- ONiCu₄Zn₂ (space group P4/mmm): ML-r2SCAN plasmonic quality factor −ε1/ε2 at 633 nm 0.4
- Mg₄Pd₁₅Pt₅ (space group P3m1): ML-r2SCAN plasmonic quality factor −ε1/ε2 at 633 nm 0.7